| Compound | Theory | Remark | Young's modulus [GPa] |
|---|---|---|---|
| a-Zn$_{0.61}$Ge$_{0.27}$Sn$_{0.12}$O$_{1.39}$ | ML-r²SCAN+rVV10 | a learned potential made the glass | 91 |
| a-Ti$_{0.59}$Si$_{0.23}$Ge$_{0.18}$O$_2$ | ML-r²SCAN+rVV10 | a learned potential made the glass | 83 |
| a-As$_{0.21}$Te$_{0.26}$Se$_{0.53}$ | ML-r²SCAN+rVV10 | a learned potential made the glass | 15.6 |
| a-La$_{0.68}$Hf$_{0.32}$O$_{1.66}$ | ML-r²SCAN+rVV10 | a learned potential made the glass | 93 |
| a-Ti$_{0.58}$Si$_{0.42}$O$_2$ | ML-r²SCAN+rVV10 | a learned potential made the glass | 80 |
| amorphous Mo60Ta28Co12 | ML-r2SCAN | a learned potential made the glass; the modulus is about 15% above a fully relaxed glass's | 158 |
| amorphous Co48B39Te13 | ML-r2SCAN | a learned potential made the glass; the modulus is about 15% above a fully relaxed glass's | 123 |
| amorphous B70Y30 oxide | ML-r²SCAN+rVV10 | a learned potential made the glass | 75 |
| amorphous Ag27Ge17Si19S37 | ML-r²SCAN+rVV10 | a learned potential made the glass | 47.1 |
| amorphous Al72Mo15Si13 oxide | ML-r²SCAN+rVV10 | a learned potential made the glass | 122 |
| a-Y$_{0.95}$Ge$_{0.05}$O$_{1.525}$ | ML-r²SCAN+rVV10 | a learned potential made the glass | 111 |
| a-Ga$_{0.52}$Si$_{0.31}$Ta$_{0.17}$O$_{1.825}$ | ML-r²SCAN+rVV10 | a learned potential made the glass | 78 |
| a-Ga$_{0.18}$Si$_{0.18}$Se$_{0.64}$ | ML-r²SCAN+rVV10 | a learned potential made the glass | 20.8 |
| a-Ba$_{0.58}$In$_{0.23}$Ga$_{0.19}$O$_{1.21}$ | ML-r²SCAN+rVV10 | a learned potential made the glass | 51.0 |
| a-In$_{0.66}$Si$_{0.34}$O$_{1.67}$ | ML-r²SCAN+rVV10 | a learned potential made the glass | 92 |
| a-Pb$_{0.74}$Te$_{0.12}$Ga$_{0.08}$Bi$_{0.06}$O$_{1.19}$ | ML-r²SCAN+rVV10 | a learned potential made the glass | 31.0 |
| a-Si$_{0.51}$P$_{0.49}$O$_{2.245}$ | ML-r²SCAN+rVV10 | a learned potential made the glass | 58 |
| a-HfLaScO$_x$N$_y$ (Hf:La:Sc = 55:31:14, O:N = 50:50) | ML-r²SCAN+rVV10 | a learned potential made the glass | 118 |
| a-As$_{0.62}$Sb$_{0.12}$Se$_{0.26}$ | ML-r²SCAN+rVV10 | a learned potential made the glass | 23.2 |
| a-Mg$_{0.24}$Se$_{0.76}$ | ML-r²SCAN+rVV10 | a learned potential made the glass | 23.5 |
| a-SiLiO$_x$N$_y$ (Si:Li = 55:45, O:N = 45:55) | ML-r²SCAN+rVV10 | a learned potential made the glass | 132 |
| a-Si$_{0.94}$C$_{0.03}$N$_{0.03}$ (ρ = 1.791 g/cm³) | ML-r²SCAN+rVV10 | a learned potential made the glass | 76 |
| a-Sb$_{0.18}$B$_{0.39}$Se$_{0.43}$ | ML-r²SCAN+rVV10 | a learned potential made the glass | 36.9 |
| amorphous Si61Zr21Ni18 oxide | ML-r²SCAN+rVV10 | a learned potential made the glass | 74 |